Surrogate-model predictions

Ba (110) in contact with V2C (110)
functional: ML-r²SCAN+rVV10
remark: this method has passed no lab check, and failed one on pairs that react
work of separation W_sep: 2 J/m^2

cubic ScAl3 (100) covered by hexagonal VP (10-10)
functional: ML-r²SCAN+rVV10
work of separation W_sep: 2.4 J/m^2

CsCl-type TbMg (110) covered by orthorhombic Nb3B4 (101)
functional: ML-r²SCAN+rVV10
work of separation W_sep: 3.1 J/m^2

NaCl-type TbN (100) covered by hexagonal Ti (0001)
functional: ML-r²SCAN+rVV10
remark: this method failed a lab check: work of separation
work of separation W_sep: 3.3 J/m^2

tetragonal MoB (001) covered by MgCu2-type YNi2 (100)
functional: ML-r²SCAN+rVV10
work of separation W_sep: 4.1 J/m^2

orthorhombic ZrSi (111) covered by hexagonal MoP (10-11)
functional: ML-r²SCAN+rVV10
work of separation W_sep: 3.4 J/m^2

tetragonal BaWO4 (001) covered by orthorhombic Cr3C2 (001)
functional: ML-r²SCAN+rVV10
remark: this method failed a lab check: work of separation
work of separation W_sep: 1.7 J/m^2

orthorhombic inverse perovskite Sr3SiO (001) covered by Pu2C3-type Y2C3 (110)
functional: ML-r²SCAN+rVV10
remark: this method failed a lab check: work of separation
work of separation W_sep: 2 J/m^2

La (111) in contact with ReB2 (11−20)
functional: ML-r²SCAN+rVV10
remark: this method has passed no lab check, and failed one on pairs that react
work of separation W_sep: 3.6 J/m^2

P-4m2 InGaSb2(001) [zincblende (100)] on Fm-3m Li3Sb(100)
functional: ML-r²SCAN+rVV10
work of separation W_sep: 1.5 J/m^2

cubic CdF2 (111) covered by tetragonal Sn (100)
functional: ML-r²SCAN+rVV10
remark: this method failed a lab check: work of separation
work of separation W_sep: 0.5 J/m^2

Pm-3m TbZn(110) on Fm-3m Cu(111)
functional: ML-r²SCAN+rVV10
work of separation W_sep: 2.8 J/m^2